A fitted model's guesses for materials that may not exist (not simulated directly):

Calculations on Sc₄Pt₃Al intermetallic (space group P4/mmm) with ML-r2SCAN yield an average interband ε₂ between 800 and 2500 nm of 30.4.